Estimates, from a fitted model

At ambient conditions the ML-estimated enthalpy of formation from the elements of BaMg(SiO$_{3}$)$_{2}$ is -3.32 eV/atom.
Moreover, Tm2Pt2O7 has an ML-estimated formation enthalpy of -2.24 eV/atom.
Furthermore, NaZnSi$_{3}$N$_{5}$ exhibits an ML-estimated formation enthalpy of -1.03 eV/atom.
LiBrO$_{3}$? ML-estimated formation enthalpy is -0.73 eV/atom.
NiGa$_{3}$ is associated with an ML-estimated ΔH_f of -0.49 eV/atom.
The ML-estimated enthalpy of formation from the elements exhibited by Cd$_{3}$SiAg$_{8}$Te$_{3}$S$_{6}$ is -0.30 eV per atom.
ML-estimated formation enthalpy [KAlH$_{2}$ZrO$_{5}$] = -2.7 eV/atom
At room temperature, Al$_{2}$O$_{7}$Sn$_{2}$ has an ML-estimated formation enthalpy of -2.55 eV atom⁻¹.
Subject: BAu4 (space group I4/mmm) ML-estimated formation enthalpy
Hi, the value is 0.15 eV/atom.
It is known that Ga8Mo3 has an ML-estimated formation enthalpy of -0.05 eV/atom.
Regarding SnRu, its ML-estimated enthalpy of formation from the elements is -0.20 eV/atom.
Slide 4: NdZnO$_{3}$ at a glance
ML-estimated ΔH_f: -2.7 eV per atom